| crystal | space group | functional | ε2 at 0.75 eV excluding the intraband (Drude) term |
|---|---|---|---|
| CaYPdAu | Amm2 | ML-r2SCAN | 43 |
| NMn2Ru | F-43m | ML-r2SCAN | 48 |
| MnCuZn6 | P4/mmm | ML-r2SCAN | 40 |
| Ba3Zr2HfAs6 | C2/m | ML-r2SCAN+rVV10 | 3.8 |
| YC3 | R-3m | ML-r2SCAN | 13 |
| Ba2SnZn4 | P4/mmm | ML-r2SCAN | 33 |
| Ca2RhPtP2 | Pmc21 | ML-r2SCAN | 12 |
| Cr6Ge2SeTe3 | C2/m | ML-r2SCAN | 18 |
| Ca2CuGa7 | P-4m2 | ML-r2SCAN | 27 |
| Y4PTeSe2 | P2/m | ML-r2SCAN | 21 |
| Mg6Ge6RhAu2 | C2/m | ML-r2SCAN | 46 |
| Sr4AlP4 | P42/nmc | ML-r2SCAN+rVV10 | 6 |
| VScRu2 | Fm-3m | ML-r2SCAN | 36 |
| AlCoIr3 | R3m | ML-r2SCAN | 72 |
| NiRh3Pt4 | P4/mmm | ML-r2SCAN | 85 |
| NiZn7 | Fm-3m | ML-r2SCAN | 33 |